Surrogate-model predictions

* Cmc21 WP2(010) on Pmmn TaNi3(010): surrogate r2SCAN+rVV10 work of separation (WoS) 3.91 J/m2
* pyrochlore Ca₂Ta₂O₇(110) deposited on tetragonal PtS(101): surrogate r2SCAN+rVV10 work of separation (WoS) 0.49 J/m2
* tetragonal NbPd₃(101) deposited on tetragonal Bi₂O₂Te(103): surrogate r2SCAN+rVV10 (remark: this method failed a lab check: work of separation) work of separation (WoS) 2.91 J/m2
* hexagonal WC(101̄0) deposited on cubic CdS(111)B: surrogate r2SCAN+rVV10 (remark: this method failed a lab check: work of separation) work of separation (WoS) 0.8 J/m2
* Be(0001) on OsO2(101) (rutile structure): surrogate r2SCAN+rVV10 (remark: this method has passed no lab check, and failed one on pairs that react) interfacial cleavage energy 3.82 J/m2
* hexagonal Co(101̄1) deposited on tetragonal CuAlS₂(101): surrogate r2SCAN+rVV10 (remark: this method failed a lab check: work of separation) work of separation (WoS) 1.81 J/m2
* cubic VH₂(111) deposited on hexagonal Ru(101̄1): surrogate r2SCAN+rVV10 work of separation (WoS) 4.28 J/m2
* C2/m TiO(20-1) on C2/c Ba2ZnO3(001): surrogate r2SCAN+rVV10 (remark: this method failed a lab check: work of separation) work of separation (WoS) 1.29 J/m2